Q: What does ML-HSE06 + SOC give for the interface of AlAsSb (56.25% Sb) with aluminum arsenide grown on GaAs(001)?
A: The estimated second layer's gap is 1.99 eV.

Task: estimate the ML-HSE06 + SOC result for Si0.125Ge0.875/Si0.875Sn0.125 on AlP(110).
Answer: estimated second layer's gap 0.596 eV

Q: What does ML-HSE06 + SOC give for the interface of gallium arsenide with In0.5Al0.5As0.3125P0.6875 grown on In0.25Al0.75As(110)?
A: The estimated second layer's gap is 2.08 eV.

Q: What does ML-HSE06 + SOC give for the interface of Al0.75Ga0.25As0.8125P0.1875 with In0.5Al0.3125Ga0.1875P grown on GaAs(110)?
A: The estimated second layer's gap is 2.17 eV.

Task: estimate the ML-HSE06 + SOC result for the interface of zinc selenide with In0.1875Al0.0625Ga0.75As0.875Sb0.125 grown on GaAs(001).
Answer: estimated second layer's gap 0.93 eV

Q: What does ML-HSE06 + SOC give for Ge0.96875Sn0.03125/Si on Si0.90625Sn0.09375(001)?
A: The estimated second layer's gap is 0.80 eV.

Q: What does ML-HSE06 + SOC give for the interface of GaAsP (50% P) with Zn0.375Cd0.125Mg0.5S grown on AlSb(001)?
A: The estimated second layer's gap is 1.83 eV.

Task: estimate the ML-HSE06 + SOC result for the interface of In0.9375Al0.0625As0.5625P0.4375 with AlAsSb (18.75% Sb) grown on InP(110).
Answer: estimated second layer's gap 1.62 eV

Q: What does ML-HSE06 + SOC give for the interface of InGaAs (87.5% In) with InAlP (87.5% In) grown on InAs(001)?
A: The estimated second layer's gap is 1.12 eV.

Q: What does ML-HSE06 + SOC give for the interface of InGaAs (50% In) with In0.0625Al0.375Ga0.5625As grown on Ge(110)?
A: The estimated second layer's gap is 1.74 eV.

Q: What does ML-HSE06 + SOC give for the interface of germanium with Zn0.875Cd0.125S0.3125Se0.6875 grown on Si0.84375Ge0.15625(001)?
A: The estimated second layer's gap is 2.12 eV.

Task: estimate the ML-HSE06 + SOC result for the interface of In0.625Ga0.375As0.9375Sb0.0625 with HgMgS (25% Hg) grown on GaAs(001).
Answer: estimated second layer's gap 2.88 eV

Task: estimate the ML-HSE06 + SOC result for the interface of In0.625Ga0.375As0.6875P0.3125 with InAlAs (62.5% In) grown on Si0.0625Ge0.9375(001).
Answer: estimated second layer's gap 1.22 eV

Task: estimate the ML-HSE06 + SOC result for the interface of gallium nitride with InAlN (12.5% In) grown on In0.25Al0.75N(10−10).
Answer: estimated second layer's gap 4.23 eV

Q: What does ML-HSE06 + SOC give for the interface of germanium with In0.0625Ga0.9375As0.875P0.125 grown on AlAs0.6875P0.3125(001)?
A: The estimated second layer's gap is 1.35 eV.

Q: What does ML-HSE06 + SOC give for Si/Si0.15625Ge0.84375 on Ge(001)?
A: The estimated second layer's gap is 0.82 eV.

Task: estimate the ML-HSE06 + SOC result for Si0.5Ge0.5/Si0.03125Ge0.96875 on Ge(001).
Answer: estimated second layer's gap 0.73 eV

Q: What does ML-HSE06 + SOC give for InP/In0.5Al0.5As0.9375Sb0.0625 on Al0.9375Ga0.0625As(001)?
A: The estimated second layer's gap is 1.33 eV.

Task: estimate the ML-HSE06 + SOC result for the interface of germanium with In0.125Ga0.875As0.6875P0.3125 grown on Ge(110).
Answer: estimated second layer's gap 1.43 eV

Task: estimate the ML-HSE06 + SOC result for the interface of GaAsSb (18.75% Sb) with InAlAs (75% In) grown on InP(001).
Answer: estimated second layer's gap 0.88 eV

Q: What does ML-HSE06 + SOC give for the interface of gallium arsenide with In0.0625Ga0.9375As0.875Sb0.125 grown on Ge(110)?
A: The estimated second layer's gap is 0.98 eV.

Task: estimate the ML-HSE06 + SOC result for the interface of In0.375Ga0.625As0.3125Sb0.6875 with In0.5625Al0.0625Ga0.375As grown on In0.625Al0.375As(001).
Answer: estimated second layer's gap 0.621 eV

Q: What does ML-HSE06 + SOC give for the interface of GaPSb (50% Sb) with In0.125Al0.875As0.125P0.875 grown on GaP(110)?
A: The estimated second layer's gap is 1.84 eV.

Task: estimate the ML-HSE06 + SOC result for the interface of AlGaN (25% Al) with InGaN (6.25% In) grown on In0.0625Ga0.9375N(10−10).
Answer: estimated second layer's gap 2.97 eV

Q: What does ML-HSE06 + SOC give for the interface of In0.4375Ga0.5625As0.9375Sb0.0625 with In0.125Al0.875As0.5Sb0.5 grown on InP(001)?
A: The estimated second layer's gap is 1.51 eV.

Task: estimate the ML-HSE06 + SOC result for the interface of indium phosphide with In0.25Al0.75As0.125P0.875 grown on InP(001).
Answer: estimated second layer's gap 1.62 eV

Q: What does ML-HSE06 + SOC give for the interface of SiGe (68.75% Ge) with Al0.3125Ga0.6875As0.375Sb0.625 grown on GaP0.6875Sb0.3125(001)?
A: The estimated second layer's gap is 0.93 eV.

Task: estimate the ML-HSE06 + SOC result for In0.25Ga0.75As/In0.6875Al0.3125As on Ge(110).
Answer: estimated second layer's gap 0.98 eV

Task: estimate the ML-HSE06 + SOC result for the interface of germanium with Si0.125Ge0.84375Sn0.03125 grown on Si0.75Ge0.25(001).
Answer: estimated second layer's gap 0.559 eV

Task: estimate the ML-HSE06 + SOC result for the interface of CdSTe (43.75% Te) with In0.0625Al0.9375As0.125Sb0.875 grown on In0.375Al0.625As(001).
Answer: estimated second layer's gap 1.06 eV

Task: estimate the ML-HSE06 + SOC result for Zn0.0625Cd0.9375S0.75Se0.25/AlAs0.625Sb0.375 on GaP(110).
Answer: estimated second layer's gap 0.71 eV

Q: What does ML-HSE06 + SOC give for In0.875Ga0.125P/In0.3125Al0.6875As on GaP0.3125Sb0.6875(001)?
A: The estimated second layer's gap is 1.67 eV.